Machine-learning estimates, not calculations

* HfO2 (Pca21), interstitial Ni next to interstitial O: ML-predicted HSE06 pair binding energy for (Ni_i-O_i)^+2 from Ni_i^+2 + O_i^0 (positive if bound) 0.4 eV
* 4H-SiC (P63mc), O on C's site next to interstitial Li: surrogate HSE06 pair binding energy for (O_C-Li_i)^0 from O_C^0 + Li_i^+1 + e⁻ (positive if bound) 1.43 eV
* wurtzite AlN (P63mc), Mn on Al's site next to Zn on Al's site: estimated HSE06 pair binding energy for neutral defects (positive if bound) 1.13 eV
* wurtzite GaN (P63mc), Y incorporated on the Ga sublattice paired with Sn incorporated on the Ga sublattice: ML-HSE06 pair binding energy for neutral defects (positive if bound) -0.03 eV
* corundum (Al2O3), aluminum divacancy: surrogate HSE06 pair binding energy for neutral defects (positive if bound) 1.46 eV
* Ga1 In1 O4 Zn1 (P2/m), Ta incorporated on the Ga sublattice paired with an O antisite on the Ga site, alloy in an ordered configuration: ML-HSE06 pair binding energy for neutral defects (positive if bound) 1.98 eV
* C (Fd-3m), interstitial N atom paired with an interstitial Cu atom: estimated HSE06 pair binding energy for (Cu_i-N_i)^0 from Cu_i^+1 + N_i^-1 (positive if bound) 3.51 eV
* alpha-quartz SiO2, C incorporated on the O sublattice paired with Be incorporated on the Si sublattice: estimated HSE06 pair binding energy for (Be_Si-C_O)^-1 from Be_Si^-1 + C_O^0 (positive if bound) 2.56 eV
* Si-I, interstitial F atom paired with S on a lattice site: ML-predicted HSE06 pair binding energy for (S_Si-F_i)^+1 from S_Si^0 + F_i^+1 (positive if bound) 1.86 eV
* zinc-blende InP (F-43m), In antisite on the P site paired with F incorporated on the P sublattice: ML-HSE06 pair binding energy for (F_P-In_P)^-1 from F_P^0 + In_P^-1 (positive if bound) 1.09 eV
* bixbyite In2O3, Si incorporated on the In sublattice paired with Be incorporated on the In sublattice: ML-predicted HSE06 pair binding energy for (Be_In-Si_In)^+1 from Be_In^0 + Si_In^+1 (positive if bound) 0.72 eV
* molybdenite (MoS2) (P63/mmc), missing Mo atom paired with Zr incorporated on the Mo sublattice: surrogate HSE06 pair binding energy for (Zr_Mo-v_Mo)^0 from Zr_Mo^-2 + v_Mo^0 + 2 h⁺ (positive if bound) 1.1 eV
* alpha-SnO (P4/nmm), Re incorporated on the Sn sublattice paired with In incorporated on the Sn sublattice: ML-HSE06 pair binding energy for (In_Sn-Re_Sn)^+2 from In_Sn^-1 + Re_Sn^+3 (positive if bound) 0.68 eV
* zinc-blende GaSb (F-43m), Ti incorporated on the Ga sublattice paired with Sc incorporated on the Ga sublattice: ML-estimated HSE06 pair binding energy for Fermi energy at mid-gap (positive if bound) 0.04 eV
* beta-Si3N4, missing Si atom paired with Sc incorporated on the Si sublattice: estimated HSE06 pair binding energy for neutral defects (positive if bound) 1.75 eV
* monoclinic ZrO2 (P21/c), Fe on Zr's site next to Nb on Zr's site: ML-predicted HSE06 pair binding energy for neutral defects (positive if bound) 2.82 eV
* rutile GeO2 (P42/mnm), Cl on O's site next to interstitial Fe: surrogate HSE06 pair binding energy for neutral defects (positive if bound) 0.15 eV
* zinc-blende CdTe (F-43m), I on Te's site next to interstitial F: ML-estimated HSE06 pair binding energy for (I_Te-F_i)^0 from I_Te^+1 + F_i^-1 (positive if bound) 0.5 eV